CaZnP14 in Pnma
functional: ML-r²SCAN
CBM effective mass: 1.01 m_e